crystal, symmetry, theory, effective mass of the electron polaron [mₑ]
monoclinic B2S5, No. 9, ML-r2SCAN+rVV10 and r2SCAN, 1.12